ML-r²SCAN gives Li3Co2H12 (P-4m2) a B0 of 45.8 GPa. ML-r2SCAN+rVV10 gives Nb (110)/ML SnO an unrelaxed work of separation W_sep of 1.57 J m-2. an ML model of a learned potential gives amorphous Se-Ge-As (16 at.% Ge and 16 at.% As, balance Se) a density (d) of 4.03 g cm⁻³. an ML model of the study of adsorption in HSE06+D4 (starting from r2SCAN's structures) predicts that the (131) surface of Zr6HfS5 (C2/m) has an adsorption energy ΔE_O calculated with HSE06+D4 of -2.31 eV. ML-GW (G0W0@r2SCAN) gives triclinic LaFe₇O₁₂ (No. 2) an estimated energy band gap of 2.18 eV. ML-r2SCAN+rVV10 predicts that Cs8VAs14O3F (P1) has a B0 of 11.7 GPa. ML-r²SCAN gives a neutral zirconium vacancy defect in hexagonal Zr₆AuAl₂ (No. 189) (Zr-rich) a defect formation enthalpy ΔHf of 2.70 eV. ML-r²SCAN predicts that orthorhombic Rb₂PuNb₂O₇ (No. 63) has an intraband plasma frequency of 1.50 eV. ML-r²SCAN predicts that Cl-doped Al at 550 K has a free energy change per solute atom on segregation from the bulk to grain boundaries of -1.41 eV. ML-r²SCAN predicts that Sb2Zn (Pmma) has an intraband plasma frequency of 2.08 eV. ML-r²SCAN predicts that amorphous SiO2/HfO2 with an oxide layer of 75% Ba and 25% Tb (remark: a learned potential made the glass; this method failed a lab check; the HfO2 is largely crystalline) has a Vth change of -1.164 V. ML-r²SCAN predicts that orthorhombic AgInHfS₃ (No. 63) has an estimated energy band gap of 0.85 eV. an ML model of the study of adsorption in HSE06+D4 (starting from r2SCAN's structures) predicts that a (100) slab of monoclinic Zr₂WO₇ (No. 5) has an adsorption energy ΔE_H calculated with HSE06+D4 of -0.41 eV. ML-r²SCAN gives orthorhombic NaPu(CO₃)₂ (No. 26) an estimated energy band gap of 0.99 eV. ML-r2SCAN+rVV10 gives a (110) slab of tetragonal Ga₂GeTe (No. 122) an E_vac − E_VBM of 4.84 eV. ML-r²SCAN predicts that SiBPN4 (R3) has a static k value of 6.7. ML-r2SCAN+rVV10 predicts that amorphous (Al₀.₅₉Y₀.₄₁)₂O₃ (remark: a learned potential made the glass) has a Young's modulus of 124 GPa. ML-r2SCAN+rVV10 gives AlPO₄ (101̄0) on RuSb₂ (010) (remark: this method failed a lab check) an interface separation energy of 0.43 J m-2. ML-HSE06 gives tin replacing selenium in tetragonal CuMg₂GaSe₄ (No. 121) (remark: further charges may be stable) an ε(1+/0) − Ev of 0.83 eV. ML-DD-RSH-CAM gives interstitial H in Y3ScO6 (Ia-3) (remark: further charges may be stable) an ε(1+/0) − Ev of 4.79 eV. ML-HSE06 + SOC gives the Si₀.₀₃₁₂₅Ge₀.₉₆₈₇₅/ZnSe₀.₅₆₂₅Te₀.₄₃₇₅ heterojunction grown on Ge(110) (remark: this method failed a lab check) a CBO (ZnSe₀.₅₆₂₅Te₀.₄₃₇₅ relative to Si₀.₀₃₁₂₅Ge₀.₉₆₈₇₅) of 0.35 eV. ML-r2SCAN+rVV10 with HSE06 band edges gives P-6m2 MoC(11-20) on Pnma LaYO3(001) (remark: this method failed a lab check) an n-type Schottky barrier of 2.66 eV. ML-r2SCAN+rVV10 with HSE06 band edges gives a LiBr (100)/GdAlO₃ (100) junction (remark: 4f levels left out) a VBO (LiBr relative to GdAlO₃) of 0.86 eV. ML-r2SCAN+rVV10 with HSE06 band edges predicts that the HfC (100)/CuAlS₂ (101) contact (remark: this method failed a lab check) has an n-type Schottky barrier of 1.86 eV.